ML estimates for materials that may not exist.

| Formula | Theory | Remark | Work of separation W_sep [J m⁻²] |
|---|---|---|---|
| Au (111) coating on B-terminated VB2 (0001) | ML-r2SCAN+rVV10 | this method failed a lab check | 2.3 |
| Ba(110) on CaSnO3(001) (orthorhombic perovskite structure) | ML-r2SCAN+rVV10 | this method failed a lab check | 2.3 |
| Al (111) coating on Mo2C (110) | ML-r2SCAN+rVV10 | this method failed a lab check | 3.7 |
| Pb (111) coating on Si-terminated La2SiO5 (010) | ML-r2SCAN+rVV10 | this method failed a lab check | 0.4 |
| Ru (0001) coating on Mo2N (100) | ML-r2SCAN+rVV10 | this method failed a lab check | 4.3 |
| Tl (0001) coating on TiAl-terminated Ti3AlN (111) | ML-r2SCAN+rVV10 | this method failed a lab check | 2.0 |
| Pt (001) coating on VN (110) | ML-r2SCAN+rVV10 | this method failed a lab check | 3.7 |
| K(110) on NbB(010) (CrB structure) | ML-r2SCAN+rVV10 | this method failed a lab check | 0.9 |
| Ni(111) on CoSi(001) (FeSi structure) | ML-r2SCAN+rVV10 | this method failed a lab check | 4.1 |
| TiAl (101) coating on Mo2N (001) | ML-r2SCAN+rVV10 | this method failed a lab check | 3.7 |
| RuAl (110) coating on Sc2Si2O7 (110) | ML-r2SCAN+rVV10 | this method failed a lab check | 1.0 |
| Ag (001) coating on NaCl (110) | ML-r2SCAN+rVV10 | this method failed a lab check | 0.5 |
| Cr (110) coating on Al-terminated LiAlO2 (101) | ML-r2SCAN+rVV10 | this method failed a lab check | 2.1 |
| Os (0001) coating on B2O3 (01−11) | ML-r2SCAN+rVV10 | this method failed a lab check | 0.5 |
| Bi (0001) coating on TiAl-terminated Ti3AlN (111) | ML-r2SCAN+rVV10 | this method failed a lab check | 1.6 |
| NiAl (110) coating on NaCl (001) | ML-r2SCAN+rVV10 | this method failed a lab check | 0.3 |
| Cu (001) coating on BaF2 (110) | ML-r2SCAN+rVV10 | this method failed a lab check | 0.4 |
| Ga (010) coating on CeO2 (111) | ML-r2SCAN+rVV10 | this method failed a lab check | 1.2 |
| Ta(110) on RhSi(110) (FeSi structure) | ML-r2SCAN+rVV10 | this method failed a lab check | 4.2 |
| TiN (001) coating on O-terminated PtCoO2 (0001) | ML-r2SCAN+rVV10 | this method failed a lab check | 3.0 |
| Co (0001) coating on B-terminated ReB2 (0001) | ML-r2SCAN+rVV10 | this method failed a lab check | 3.6 |
| Fe (110) coating on SrSnO3 (001) | ML-r2SCAN+rVV10 | this method failed a lab check | 2.6 |
| Tl (0001) coating on Ta2O5 (110) | ML-r2SCAN+rVV10 | this method failed a lab check | 0.6 |
| Pt3Sn (111) coating on VC (001) | ML-r2SCAN+rVV10 | this method failed a lab check | 2.2 |
| Au(001) on V-ended V2AlC(0001) (211 MAX structure) | ML-r2SCAN+rVV10 | this method failed a lab check | 4.3 |
| Cu (111) coating on V-terminated SrVO3 (001) | ML-r2SCAN+rVV10 | this method failed a lab check | 1.2 |
| Al3Sc (111) coating on tetragonal zirconia-type HfO2 (101) | ML-r2SCAN+rVV10 | this method failed a lab check | 1.2 |
| CuZn (110) coating on YOF (0001) | ML-r2SCAN+rVV10 | this method failed a lab check | 0.4 |
| K (110) coating on MoN (10−11) | ML-r2SCAN+rVV10 | this method failed a lab check | 1.1 |
| Pt (001) coating on B-terminated Ta2B (001) | ML-r2SCAN+rVV10 | this method failed a lab check | 5.4 |
| Al3Sc (111) coating on Ru-terminated RuSi (111) | ML-r2SCAN+rVV10 | this method failed a lab check | 2.9 |
| CuZn(110) on Sr-ended SrSnO3(010) (orthorhombic perovskite structure) | ML-r2SCAN+rVV10 | this method failed a lab check | 0.8 |